crystal & space group & functional & remark & result \\
\hline
C49-TiSi2/GaN(000-1) & - & ML-r2SCAN with HSE06 band edges & this method failed a lab check & n-type Schottky barrier 0.67 eV \\
Ti8Si & Cmmm & ML-HSE & - & predicted band-gap energy 0.00 eV \\